Estimates, from a fitted model

For each compound: ML-estimated bulk modulus [GPa]; ML-estimated thermal conductivity [W m⁻¹ K⁻¹]
AlFe<sub>2</sub>Hf, 171, 14.5
FeMnGe, 102, 6.9
Pd0.2Pt0.8S2, 50, 43.5
ZrC<sub>0.846</sub>Te<sub>0.094</sub>, 184, 20.1
Ni(IrO2)2, 194, 7.6
FeMoAs, 195, 5.4
Al<sub>0.48</sub>Fe<sub>0.52</sub>O<sub>2</sub>H (space group Pmn2<sub>1</sub>, no. 31), 162, 6.4
YAl<sub>2.87</sub>Si<sub>0.13</sub>, 80, 25.7
SmI<sub>12</sub>, 9.0, 0.499
Zr<sub>2</sub>PS<sub>2</sub>N<sub>3</sub>, 114, 6.8
W<sub>3</sub>Pb<sub>4</sub>Gd<sub>4</sub>K<sub>6</sub>O<sub>23</sub>, 79, 1.13
Nd0.98Sm0.02Al1.13Ge0.88, 80, 2.99
Bi<sub>2</sub>Al<sub>4</sub>S<sub>9</sub>, 33.8, 1.42
MgLiH<sub>3</sub>, 41.0, 6.5
ZrKSi<sub>2</sub>O<sub>6</sub>, 87, 3.43
NiGaO<sub>2</sub>, 188, 51
Mo<sub>3</sub>Cu<sub>3</sub>C, 242, 12.2
Co<sub>5</sub>Sr, 98, 18.0
BaZnGe<sub>2</sub>O<sub>6</sub>, 81, 2.23
RuLiO<sub>2</sub>, 138, 7.2
Rh0.2Ir0.8, 331, 127
PbS2, 56, 1.46
Cu<sub>0.75</sub>Cd<sub>0.25</sub>Br, 32.6, 1.11
YbH<sub>3</sub>, 56, 5.2
Mn<sub>4</sub>O<sub>12</sub>Sb<sub>2</sub>Sn<sub>3</sub>, 126, 2.74
Zn8Pt5, 150, 77
Cd3Al2Ge3O12, 162, 3.70
Ti<sub>0.8</sub>Zr<sub>0.2</sub>C<sub>0.91</sub> (space group Fm-3m, no. 225), 231, 34.1
Cu2.55Co0.45N0.98O0.05, 130, 3.33
Cd<sub>0.8</sub>Co<sub>6.32</sub>Mn<sub>0.0264</sub>W<sub>0.8536</sub>, 185, 19.5
TaYCd<sub>2</sub>O<sub>6</sub>, 152, 2.55
GaZr<sub>4</sub>TbH<sub>2</sub>O<sub>12</sub> (space group C2/c, no. 15), 167, 2.11